ML estimates for materials that may not exist (not calculations):

Formula; Symmetry; Theory; Hole effective mass mp* [m_e]
Rb₄YSc₃S₈; R3̄m; ML-r²SCAN+rVV10; 0.79